## glassy 40MgO·35CaO·25ZrO2
ML-r²SCAN results
remark: a learned potential made the glass
static dielectric constant: 15.1

## Ir2Si(010) (Pnma)/CdS(110) (F-43m)
ML-r2SCAN+rVV10 results
remark: this method failed a lab check
work of separation: 1.59 J/m²

## Ti3Pt5 on AlGaAs2(001)
ML-r²SCAN results
interface energy: 0.91 J/m²

## Ca4Cu3Zn in Pmm2
ML-r²SCAN results
predicted band gap: 0.00 eV